Estimates for ideal, clean interfaces

{"formula": "MnBi(10-10) [P63/mmc] grown on InS(010) [Pnnm]", "xc": "ML-estimated r2SCAN+rVV10", "remark": "this method failed a lab check: work of separation", "separation work [J m⁻²]": 1.07}
{"formula": "Sb2Te3(0001) [R-3m] grown on Sc2S3(001) [Fddd]", "xc": "ML-estimated r2SCAN+rVV10", "separation work [J m⁻²]": 0.38}
{"formula": "Ca(001) on Ru-terminated caesium chloride-type RuSi(111)", "xc": "ML-estimated r2SCAN+rVV10", "remark": "this method has passed no lab check, and failed one on pairs that react", "ideal work of separation (W_sep) [J m⁻²]": 2.76}
{"formula": "TiO2(100) [P42/mnm] grown on ZnO(10-10) [P63mc]", "xc": "ML-estimated r2SCAN+rVV10", "separation work [J m⁻²]": 0.84}
{"formula": "VP(10-10) [P63/mmc] grown on Y2C(0001) [R-3m]", "xc": "ML-estimated r2SCAN+rVV10", "separation work [J m⁻²]": 2.69}
{"formula": "R-3m Ge4As2Te7(0001) on I41/amd GdVO4(100)", "xc": "ML-estimated r2SCAN+rVV10", "separation work [J m⁻²]": 0.31}
{"formula": "Rh(110) [Fm-3m] grown on Si(111) [Fd-3m]", "xc": "ML-estimated r2SCAN+rVV10", "remark": "this method failed a lab check: work of separation", "separation work [J m⁻²]": 5.09}
{"formula": "Sc5Ge3(0001) [P63/mcm] grown on KTbS2(0001) [R-3m]", "xc": "ML-estimated r2SCAN+rVV10", "remark": "this method failed a lab check: work of separation", "separation work [J m⁻²]": 1.19}
{"formula": "PtO2(010) [Pnnm] grown on BaZnOS(110) [Cmcm]", "xc": "ML-estimated r2SCAN+rVV10", "separation work [J m⁻²]": 1.41}
{"formula": "InGaAs2(100) [P-4m2] [zincblende (110)] grown on Si2CN4(100) [Aea2]", "xc": "ML-estimated r2SCAN+rVV10", "separation work [J m⁻²]": 0.76}
{"formula": "Na(110) [Im-3m] grown on TmAu(111) [Pm-3m]", "xc": "ML-estimated r2SCAN+rVV10", "separation work [J m⁻²]": 1.11}
{"formula": "TiAl3(001) [I4/mmm] grown on Pd4S(100) [P-421c]", "xc": "ML-estimated r2SCAN+rVV10", "separation work [J m⁻²]": 4.86}
{"formula": "V2GaC(0001) [P63/mmc] grown on Al(111) [Fm-3m]", "xc": "ML-estimated r2SCAN+rVV10", "separation work [J m⁻²]": 5.06}
{"formula": "LaMg(110) [Pm-3m] grown on BaAg5(0001) [P6/mmm]", "xc": "ML-estimated r2SCAN+rVV10", "separation work [J m⁻²]": 1.85}
{"formula": "VFeSb(110) [F-43m] grown on NiFe2O4(100) [Imma] [spinel (110)]", "xc": "ML-estimated r2SCAN+rVV10", "separation work [J m⁻²]": 2.82}
{"formula": "P4/mcc NbTe4(111) on P6/mmm NbAu2(10-10)", "xc": "ML-estimated r2SCAN+rVV10", "separation work [J m⁻²]": 2.83}
{"formula": "R-3m LiPb(01-12) on Pa-3 PdAs2(110)", "xc": "ML-estimated r2SCAN+rVV10", "separation work [J m⁻²]": 1.17}
{"formula": "Be(10-11) [P63/mmc] grown on SrSb2O6(11-20) [P-31m]", "xc": "ML-estimated r2SCAN+rVV10", "remark": "this method failed a lab check: work of separation", "separation work [J m⁻²]": 3.32}
{"formula": "CoSi(111) [P213] grown on Th3N4(0001) [R-3m]", "xc": "ML-estimated r2SCAN+rVV10", "remark": "this method failed a lab check: work of separation", "separation work [J m⁻²]": 2.37}
{"formula": "Ga(001) [Cmce] grown on CeO2(111) [Fm-3m]", "xc": "ML-estimated r2SCAN+rVV10", "remark": "this method failed a lab check: work of separation", "separation work [J m⁻²]": 1.1}
{"formula": "V(100) [Im-3m] grown on V5Si3(100) [I4/mcm]", "xc": "ML-estimated r2SCAN+rVV10", "separation work [J m⁻²]": 4.78}
{"formula": "InGaO3(0001) [P63/mmc] grown on Ga2AsP(001) [P-4m2] [zincblende (100)]", "xc": "ML-estimated r2SCAN+rVV10", "separation work [J m⁻²]": 1.83}
{"formula": "P63/mmc Ti2GaN(0001) on Cmc21 Si2N2O(110)", "xc": "ML-estimated r2SCAN+rVV10", "remark": "this method failed a lab check: work of separation", "separation work [J m⁻²]": 3.01}
{"formula": "LaNi2(100) [Fd-3m] grown on TmMg(100) [Pm-3m]", "xc": "ML-estimated r2SCAN+rVV10", "separation work [J m⁻²]": 2.81}